Estimated by a model fitted to DFT

crystal; space group; case; theory; result
zinc-blende InP; -; Ti_In-Zn_In pair; ML-predicted HSE06; pair binding energy at total charge 0 0.31 eV
ZrSiO4; I41/amd; first-neighbour pair formed by the Mg_Zr substitutional defect and La on the Zr sublattice; ML-predicted HSE06; binding energy for E_F pinned at the valence band's top 0.57 eV
wurtzite GaN; -; nearest-neighbor pair of substitutional Nb on the Ga sublattice and C substituting for Ga; estimated HSE06; binding energy for C_Ga(+1) + Nb_Ga(+1) → C_Ga–Nb_Ga(+2) 0.24 eV
B4 ZnO; -; Fe_i defect with an interstitial Zn atom as its nearest neighbour; ML-predicted HSE06; binding energy for E_F pinned at the valence band's top -1.71 eV
orthorhombic Si2N2O; -; missing Si atom beside As in place of one N atom; surrogate HSE06; binding energy (positive if they attract) (As_N(0) + v_Si(-4) → As_N–v_Si(-4)) 1.59 eV
SiGe, ordered as zinc blende (the real alloy is random); -; Ga occupying one Si site paired with substitutional O on the Ge site at nearest-neighbour distance; ML-predicted HSE06; complex binding energy, Ga_Si(-1) + O_Ge(0) → Ga_Si–O_Ge(-1) 0.71 eV
2H-MoS2; P63/mmc; substitutional nitrogen on the sulfur sublattice paired with a fluorine interstitial; estimated HSE06; neutral-state association energy 0.29 eV
c-Si; -; nearest-neighbor pair of a Li atom at an interstitial site and interstitial Co; ML-HSE06; complex binding energy with E_F at mid-gap -0.28 eV
monoclinic HfO2; -; nearest-neighbour pair of the Cr interstitial and one Cu atom in an interstitial position; ML-HSE06; equilibrium binding energy at mid-gap 0.16 eV
rutile SnO2; -; one Sc atom in place of a host Sn atom directly beside the Cu_i defect; surrogate HSE06; binding energy for Sc_Sn(-1) + Cu_i(+2) → Sc_Sn–Cu_i(+1) 1.5 eV
sapphire (Al2O3); -; substitutional Be on the Al sublattice next to P replacing an O atom; surrogate HSE06; binding energy (positive if they attract) (Be_Al(+1) + P_O(+5) → Be_Al–P_O(+6)) 3.39 eV
rhombohedral LaAlO3; -; O substituting for Al immediately neighbouring the C_i defect; ML-predicted HSE06; binding energy (positive if they attract) (Fermi level at mid-gap) 2.73 eV